* SrRbSb (Pnma, #62), Sr antisite on the Rb site (Sr$_{\mathrm{Rb}}$): ML-DFT-HSE06 (remark: further charges may be stable) (+1/0) level relative to the valence band maximum 1.95 eV
* PbSnO3/CaSnO3 on YScO3(001): an ML model of a dielectric-dependent hybrid+SOC (remark: this method failed a lab check) electron barrier from the first layer into the second layer 0.51 eV
* Cs$_2$SiF$_6$ (Fm$\bar{3}$m, #225): ML-r2SCAN+rVV10 shear modulus G 8.1 GPa
* amorphous Nb12Te45Se43: ML-r2SCAN with HSE06's shift (remark: a learned potential made the glass; this method failed a lab check) estimated Tauc gap 0.81 eV
* InNiCsF$_6$ (Imma, #74): ML-r2SCAN+U and HSE06 ε$_{inf}$ 2.19
* amorphous Hf83Si17 oxynitride with 51% N: ML-r2SCAN+rVV10 (remark: a learned potential made the glass) formation energy -2.55 eV per atom
* GaIn$_2$As$_3$ (I$\bar{4}$m2, #119), interchange of one Ga atom and one In atom, charge: 0: ML-r2SCAN+rVV10 defect formation energy E$_{form}$ of a closely spaced antisite pair -0.11 eV
* amorphous Hf59Fe23P10Mg8 oxide: ML-DFT-r2SCAN (remark: a learned potential made the glass) ε(0) 15.6
* Rb3Tl3Te2S4 (P-62m): ML-r2SCAN+rVV10 bulk elastic modulus 23.0 GPa
* BaSr3Mg8 (P3m1): ML-DFT-r2SCAN intraband plasma frequency 3.15 eV
* orthorhombic Ge$_2$ON$_2$ (010)/cubic LaZn (111) interface: ML-r2SCAN+rVV10 (remark: this method failed a lab check) work of interfacial separation 3.37 J m-2
* film of Sc (0001) on WC-terminated ζ-Fe2N-structured W$_2$C (110): ML-r2SCAN+rVV10 (remark: this method failed a lab check) work of separation (WoS) 4.60 J m-2
* CdSe/In$_{0.125}$Ga$_{0.875}$As$_{0.625}$Sb$_{0.375}$ heterostructure, (001) orientation, at the in-plane lattice constant of Zn$_{0.125}$Cd$_{0.875}$Se: ML-HSE06+SOC (remark: this method failed a lab check) electron barrier from the first layer into the second layer 0.17 eV
* Au$_{13}$Cu$_{13}$Al$_4$ (R$\bar{3}$m, #166): ML-DFT-r2SCAN formation energy from the elements -0.14 eV per atom
* β-Al1.25In0.25Ga0.5O3/β-Al1.5Ga0.5O3 on β-Ga2O3(010): an ML model of a dielectric-dependent hybrid+SOC (remark: this method failed a lab check) electron barrier from the first layer into the second layer 0.72 eV
* LaBO$_2$Se (Cmc2$_1$, #36), Se antisite on the O site (Se$_{\mathrm{O}}$), growth conditions most conducive to defect formation: ML-r2SCAN with HSE06 band edges (remark: further charges may be stable) defect formation energy E^f for a mid-gap Fermi level 1.60 eV
* Ge$_{0.24}$Sb$_{0.37}$Te$_{0.39}$ glass: ML-r2SCAN+rVV10 (remark: a learned potential made the glass) modulus of elasticity in tension 27.9 GPa
* Ta$_{0.27}$Si$_{0.13}$Se$_{0.6}$ glass: ML-r2SCAN+rVV10 (remark: a learned potential made the glass) modulus of elasticity in tension 37.5 GPa
* ZnSe/Zn$_{0.4375}$Hg$_{0.5625}$S heterostructure, (001) orientation, at the in-plane lattice constant of GaP: ML-HSE06+SOC (remark: this method failed a lab check) electron barrier from the first layer into the second layer -1.17 eV
* PtNb$_3$ (Fm$\bar{3}$m, #225), (111) surface: ML-DFT-r2SCAN surface energy γ 2.48 J m-2
* IrPtMg (Pnma, #62), (001) surface: ML-DFT-r2SCAN electron work function 4.30 eV
* amorphous Si61Ca33Ti6 oxide: ML-r2SCAN+rVV10 (remark: a learned potential made the glass) modulus of elasticity in tension 69 GPa
* amorphous Sn20Al26S40Se14: ML-r2SCAN with HSE06's shift (remark: a learned potential made the glass; this method failed a lab check) estimated Tauc gap 1.76 eV
* Ge$_{0.06}$Sb$_{0.24}$S$_{0.7}$ glass: ML-r2SCAN+D3 (remark: a learned potential made the glass) estimated E$_g$ excluding tail states 1.69 eV
* Pb$_2$Fe (I4/mcm, #140): ML-DFT-r2SCAN estimated electronic band gap 0.00 eV
* Ni$_5$Ge (P2$_1$/m, #11): ML-DFT-r2SCAN shear modulus G 76 GPa
* Bi$_2$Ca$_2$La (P2$_1$/m, #11), (010) surface: ML-r2SCAN+rVV10 electron work function 3.21 eV
* W$_{0.65}$Fe$_{0.2}$Ta$_{0.04}$B$_{0.11}$ glass: ML-DFT-r2SCAN (remark: a learned potential made the glass) density 16.14 g/cm³
* a-SiO$_2$/(Ce,Yb)O$_x$/a-HfO$_2$ (Ce:Yb = 50:50 in the interlayer): ML-DFT-r2SCAN (remark: a learned potential made the glass; this method failed a lab check; the HfO2 is largely crystalline) ΔV$_{th}$ -0.345 V
* LaRh$_3$/6H-SiC (0001) Schottky junction: ML-DFT-r2SCAN specific interfacial energy 0.62 J m-2
* film of Mg (0001) on calcite-structured MgCO$_3$ (10$\bar{1}$4): ML-r2SCAN+rVV10 (remark: this method failed a lab check) work of separation (WoS) 0.38 J m-2
* Na2BaLaF8 (P1): ML-DFT-HSE06 estimated electronic band gap 2.41 eV